Approximate values from a learned model for possibly hypothetical materials (not simulated directly)

Calculations on Ca5Si3 on GaAs(001) with ML-r2SCAN meta-GGA yield an interface energy per unit area of -0.8 J/m².
With ML-r2SCAN meta-GGA, we obtain for RhBi2 on Si(001), with segregated Hf an interface energy per unit area of 0.2 J/m².
With ML-r2SCAN meta-GGA, we obtain for the Tb/6H-SiC(0001) interface an interface energy per unit area of 0.7 J/m².
With ML-r2SCAN meta-GGA, we obtain for the Sc3CoC4/β-Ga2O3(100) interface an interface energy per unit area of -3.6 J/m².
With ML-r2SCAN meta-GGA, we obtain for the Au3Cu/Si(111) interface an interface energy per unit area of 0.4 J/m².
With ML-r2SCAN meta-GGA, we obtain for the TaCr2/AlSb(110) interface an interface energy per unit area of 1.2 J/m².
With ML-r2SCAN meta-GGA, we obtain for the Hf5Ge3/InGaAs2(110) interface an interface energy per unit area of 0.4 J/m².
Calculations on the BePd/Si(100) interface, with interfacial Ca with ML-r2SCAN meta-GGA yield an interface energy per unit area of 0.4 J/m².
With ML-r2SCAN meta-GGA, we obtain for the Zr2Si/BeTe(001) interface an interface energy per unit area of 0.6 J/m².
Calculations on the Zr5Si3/Ga2AsP(001) interface with ML-r2SCAN meta-GGA yield an interface energy per unit area of 0.1 J/m².
Calculations on the ZrN/Si(100) interface, with interfacial La with ML-r2SCAN meta-GGA yield an interface energy per unit area of 1.1 J/m².
Calculations on the ScNi2Ga/GaN(000-1) interface with ML-r2SCAN meta-GGA yield an interface energy per unit area of 0.3 J/m².
With ML-r2SCAN meta-GGA, we obtain for Mg2Y on InGaP2(110) an interface energy per unit area of -1.4 J/m².
With ML-r2SCAN meta-GGA, we obtain for Mo3Si on ZnTe(001) an interface energy per unit area of 1.7 J/m².
Calculations on the WN/α-Ga2O3(0001) interface with ML-r2SCAN meta-GGA yield an interface energy per unit area of -1.2 J/m².
Calculations on Ti3Pd5 on CdSe(0001) with ML-r2SCAN meta-GGA yield an interface energy per unit area of 0.2 J/m².
With ML-r2SCAN meta-GGA, we obtain for the Co/GaAs(110) interface an interface energy per unit area of 1.9 J/m².
Calculations on the Cr3Ge/Cd2SeTe(110) interface with ML-r2SCAN meta-GGA yield an interface energy per unit area of 1.7 J/m².
With ML-r2SCAN meta-GGA, we obtain for ScCu2Ga on H-terminated diamond(001) an interface energy per unit area of 1.4 J/m².
With ML-r2SCAN meta-GGA, we obtain for the Er/c-BN(110) interface an interface energy per unit area of 0.8 J/m².
With ML-r2SCAN meta-GGA, we obtain for the PdTe/InGaP2(001) interface an interface energy per unit area of 0.5 J/m².
With ML-r2SCAN meta-GGA, we obtain for the Sc3RuC4/O-terminated diamond(100) interface an interface energy per unit area of -4.9 J/m².
With ML-r2SCAN meta-GGA, we obtain for the TaRh3/GaN(0001) interface an interface energy per unit area of 1.7 J/m².
With ML-r2SCAN meta-GGA, we obtain for the Ni2Si/Cd2SeTe(001) interface an interface energy per unit area of 1.5 J/m².
With ML-r2SCAN meta-GGA, we obtain for the ZrVSi/BP(001) interface an interface energy per unit area of 0.8 J/m².
With ML-r2SCAN meta-GGA, we obtain for the LaIr5/AlN(000-1) interface an interface energy per unit area of 1.1 J/m².
Calculations on Ti on ZnTe(001) with ML-r2SCAN meta-GGA yield an interface energy per unit area of 0.1 J/m².
With ML-r2SCAN meta-GGA, we obtain for RhO2 on diamond(001) an interface energy per unit area of 2.2 J/m².
Calculations on the Sc3CoC4/Si(110) interface, with interfacial Se with ML-r2SCAN meta-GGA yield an interface energy per unit area of 0.0 J/m².
Calculations on the ZrOs/InP(100) interface with ML-r2SCAN meta-GGA yield an interface energy per unit area of 0.2 J/m².
Calculations on TaNi2 on Si(110), with segregated F with ML-r2SCAN meta-GGA yield an interface energy per unit area of -0.7 J/m².
Calculations on the TiPt3/Si(111) interface, with interfacial F with ML-r2SCAN meta-GGA yield an interface energy per unit area of -0.8 J/m².